Values estimated by a neural network for materials that may not exist.

At the ML-r²SCAN+rVV10 level, the (010) surface of SrCaMnS3 (Cmcm) shows an ionisation energy of 3.89 eV.
According to ML-r²SCAN+rVV10, Na$_6$MgCd$_8$Al$_8$P$_{16}$($\bar{1}$12) (P1) has an ionisation energy of 4.66 eV.
According to ML-r²SCAN+rVV10, Ge$_3$Bi$_2$Te$_6$(0001) (R$\bar{3}$m) has an ionisation energy of 5.05 eV.
According to ML-r²SCAN, the (211) surface of Ag3AuO3 (P42/mnm) has an ionisation energy of 5.71 eV.
According to ML-r²SCAN, FeTaO$_4$(111) (P2/c) has an ionisation energy of 6.83 eV.
According to ML-r²SCAN, Li$_2$SeO$_4$·H$_2$O(001) (P2$_1$) has an ionisation energy of 7.65 eV.
According to ML-r²SCAN, LiScSi$_2$O$_6$(110) (C2/c) has an ionisation energy of 7.59 eV.
At the ML-r²SCAN level, TlSc$_2$F$_7$(110) (P$\bar{1}$) shows an ionisation energy of 7.87 eV.
At the ML-r²SCAN level, KLi$_6$NbO$_6$(10$\bar{1}$1) (R$\bar{3}$m) shows an ionisation energy of 3.88 eV.
At the ML-r²SCAN level, Li$_4$(OH)$_3$Br(100) (P2$_1$/m) shows an ionisation energy of 6.36 eV.
According to ML-r²SCAN, LiAcTh$_2$N$_4$(010) (Cmcm) has an ionisation energy of 3.01 eV.
According to ML-r²SCAN+U, Y$_4$Ni$_3$HfO$_{14}$(10$\bar{1}$1) (R$\bar{3}$m) has an ionisation energy of 5.76 eV.